Surrogate-model predictions

## Mg (0001) deposited on anti-CdI2-structured Nb2C (01−12)
ML-r2SCAN+rVV10 results
remark: this method has passed no lab check, and failed one on pairs that react
work of separation (WoS): 2.3 J/m^2

## I4/mmm ZrH2 (101)/Pnnm FeAs2 (010) stack
ML-r2SCAN+rVV10 results
remark: this method failed a lab check: work of separation
work of interfacial separation: 1.8 J/m^2

## Im-3m W (110)/P42/mnm FeGa3 (101) stack
ML-r2SCAN+rVV10 results
remark: this method failed a lab check: work of separation
work of interfacial separation: 3.9 J/m^2

## I41md NbP (101)/Pm-3m FeRh (110) stack
ML-r2SCAN+rVV10 results
work of interfacial separation: 3.6 J/m^2

## P6/mmm TaB2(10-12) on P63/mmc C(0001)
ML-r2SCAN+rVV10 results
work of interfacial separation: 1 J/m^2

## P63/mmc Os(10-11) on P-62m SrP(10-10)
ML-r2SCAN+rVV10 results
remark: this method failed a lab check: work of separation
work of interfacial separation: 2.9 J/m^2

## P-3m1 Ag2F (01-11)/Pnma GdAlO3 (100) stack
ML-r2SCAN+rVV10 results
remark: this method failed a lab check: work of separation
work of interfacial separation: 1.9 J/m^2

## P213 CoSi(100) on I-4 BPO4(100)
ML-r2SCAN+rVV10 results
remark: this method failed a lab check: work of separation
work of interfacial separation: 0.5 J/m^2

## Pm-3n W (100)/Fd-3m Lu2Ti2O7 (100) stack
ML-r2SCAN+rVV10 results
remark: this method failed a lab check: work of separation
work of interfacial separation: 2 J/m^2

## Au (001) deposited on Mn5Si3-structured Ti5Si3 (10−10)
ML-r2SCAN+rVV10 results
remark: this method has passed no lab check, and failed one on pairs that react
work of separation (WoS): 3.2 J/m^2

## Cmcm YSi (111)/Cmcm Pd3S (001) stack
ML-r2SCAN+rVV10 results
work of interfacial separation: 3 J/m^2

## P63/mmc Ta4AlC3 (0001)/P63/mcm Y5Ge3 (0001) stack
ML-r2SCAN+rVV10 results
work of interfacial separation: 3.3 J/m^2